Sr₂Ca₆Ta₄SeO₂₁ in No. 225, at 300 kelvin by ML-r2SCAN -> kL (no isotope scattering) 2.68 W/m·K
C₁₈H₁₆ in No. 31, temperature: 300 by ML-r2SCAN+rVV10 -> κL (avg., isotopically pure, 300 K, r2SCAN-BTE) 2.33 W/m·K
Sr₈Mn₄GeB₇O₂₄ in No. 25, at 300 kelvin by ML-r2SCAN -> kL (no isotope scattering) 1.97 W/m·K
La₃YTa₃NbO₁₆ in No. 2, at 300 kelvin by ML-r2SCAN -> kL (no isotope scattering) 2.66 W/m·K
Sr2Hf3O8 in P42/nmc, at 300 K by ML-r2SCAN -> kL (no isotope scattering) 5.2 W/m·K
MgAl₂Se₄ in No. 38, temperature: 300 by ML-r2SCAN+rVV10 -> κL (avg., isotopically pure, 300 K, r2SCAN-BTE) 8.7 W/m·K
KIn(SeO₃)₂ in No. 62, at 300 kelvin by ML-r2SCAN -> kL (no isotope scattering) 1.28 W/m·K
LiTm2SbO6 in P21/c, at 300 K by ML-r2SCAN -> kL (no isotope scattering) 2.74 W/m·K
Sr3Y2P4 in Cmcm, temperature: 300 by ML-r2SCAN+rVV10 -> κL (avg., isotopically pure, 300 K, r2SCAN-BTE) 2.47 W/m·K
Be₂CdAg₆SnPb₂S₁₂ in No. 81, at 300 kelvin by ML-r2SCAN -> kL (no isotope scattering) 0.61 W/m·K
MnGeTe2 in R-3m, at 300 K by ML-r2SCAN+rVV10 -> kL (no isotope scattering) 1.81 W/m·K
ordered BeS₀.₇₅Se₀.₂₅ in No. 115 by ML-r2SCAN+rVV10 -> κL (avg., isotopically pure, 300 K, r2SCAN-BTE) 83 W/m·K
V(AsO₄)Os in No. 15, at 300 kelvin by ML-r2SCAN+U -> kL (no isotope scattering) 9.4 W/m·K
Cs₂Tl₈Si₂Sn₆S₁₅ in No. 59, at 300 kelvin by ML-r2SCAN+rVV10 -> kL (no isotope scattering) 0.34 W/m·K
TeMo₄PSe₆ in No. 156, at 300 kelvin by ML-r2SCAN -> kL (no isotope scattering) 26.0 W/m·K
ordered Cd₀.₅Mg₀.₅GeP₂ in No. 82 by ML-r2SCAN+rVV10 -> κL (avg., isotopically pure, 300 K, r2SCAN-BTE) 14.8 W/m·K
ordered NaIn₀.₅Ga₀.₅S₂ in No. 121 by ML-r2SCAN -> κL (avg., isotopically pure, 300 K, r2SCAN-BTE) 1.70 W/m·K
SrLuCuSe3 in Cmcm by ML-r2SCAN -> κL (avg., isotopically pure, 300 K, r2SCAN-BTE) 1.82 W/m·K
K2Ni3Ge2S8 in C2, at 300 K by ML-r2SCAN+rVV10 -> kL (no isotope scattering) 1.04 W/m·K
CeO2 in P21/m by ML-r2SCAN -> κL (avg., isotopically pure, 300 K, r2SCAN-BTE) 8.3 W/m·K
Ba₂ZnV₂O₈(OH) in No. 11, at 300 kelvin by ML-r2SCAN+U -> kL (no isotope scattering) 1.29 W/m·K
CaZnSnN₂ in No. 62, at 300 kelvin by ML-r2SCAN -> kL (no isotope scattering) 4.9 W/m·K
Ba₂SrGeTeO₈ in No. 14, at 300 kelvin by ML-r2SCAN -> kL (no isotope scattering) 1.12 W/m·K
SrZn₁₅S₁₆ in No. 4, temperature: 300 by ML-r2SCAN+rVV10 -> κL (avg., isotopically pure, 300 K, r2SCAN-BTE) 7.4 W/m·K
PtZr₁₁S₂₄ in No. 162, temperature: 300 by ML-r2SCAN+rVV10 -> κL (avg., isotopically pure, 300 K, r2SCAN-BTE) 3.9 W/m·K
Sc₂Ge₂O₇ in No. 15, temperature: 300 by ML-r2SCAN -> κL (avg., isotopically pure, 300 K, r2SCAN-BTE) 5.8 W/m·K
MgInGaTeP4 in I-4, temperature: 300 by ML-r2SCAN+rVV10 -> κL (avg., isotopically pure, 300 K, r2SCAN-BTE) 10.3 W/m·K
Y2ScIBr2O12 in C2/m, at 300 K by ML-r2SCAN -> kL (no isotope scattering) 3.19 W/m·K
Cd₂YO₃I in No. 129 by ML-r2SCAN+rVV10 -> κL (avg., isotopically pure, 300 K, r2SCAN-BTE) 3.8 W/m·K
La₃BO₆ in No. 36, at 300 kelvin by ML-r2SCAN -> kL (no isotope scattering) 2.81 W/m·K
Sr₂HgSnTe₂S₂ in No. 166, at 300 kelvin by ML-r2SCAN+rVV10 -> kL (no isotope scattering) 0.91 W/m·K
Cd₂AsPb₂Br₂Cl in No. 1 by ML-r2SCAN+rVV10 -> κL (avg., isotopically pure, 300 K, r2SCAN-BTE) 0.51 W/m·K